Machine-learning estimates for real and hypothetical materials (not first-principles results):

Task: estimate the ML-optB86b-vdW result for As4Se3S3 (space group P31m).
Answer: predicted band gap 0.6 eV

Q: What does ML-r2SCAN meta-GGA give for Rh3PtSn2Ge2 (space group P2/m, monoclinic)?
A: The shear modulus is 60 GPa.

Q: What does ML-r2SCAN meta-GGA give for Pd9Pt (space group P4/mmm, tetragonal)?
A: The bulk modulus is 191 GPa.

Task: estimate the ML-r2SCAN meta-GGA result for MgZr3NbC3 (space group P63/mmc, hexagonal).
Answer: bulk modulus 132 GPa

Task: estimate the ML-r2SCAN+rVV10 result for CsAuBaIn3 (space group Cmcm, orthorhombic).
Answer: bulk modulus 22 GPa

Q: What does ML-r2SCAN+rVV10 with HSE06 band edges give for P-6m2 NbN(10-10) on Cmc21 Si2N2O(010) (remark: this method failed a lab check)?
A: The electron barrier is 4.7 eV.

Q: What does ML-HSEsol give for Rb6NaYZr2As6 (space group Ibam, orthorhombic)?
A: The predicted band gap is 1.6 eV.

Q: What does an ML model of a dielectric-dependent hybrid+SOC give for the KNb0.75Ta0.25O3/AgNbO3 heterojunction grown on NdGaO3(001) (remark: this method failed a lab check)?
A: The electron barrier from the first layer into the second is 0.0 eV.

Q: What does ML-HSE06+SOC give for the Ge0.9375Si0.0625/Ge0.4375Si0.5625 heterojunction grown on Si(001) (remark: this method failed a lab check)?
A: The electron barrier from the first layer into the second is -0.2 eV.

Task: estimate the ML-r2SCAN meta-GGA result for Y3ScMg12 (space group P4/mmm, tetragonal).
Answer: predicted band gap 0.0 eV

Q: What does ML-r2SCAN+rVV10 give for amorphous Si0.39Al0.36Sr0.25O1.57 (remark: a learned potential made the glass)?
A: The Young's modulus is 75 GPa.

Task: estimate the ML-r2SCAN meta-GGA result for amorphous W26Mo25Fe24Co25 (remark: a learned potential made the glass).
Answer: formation energy 0.3 eV/atom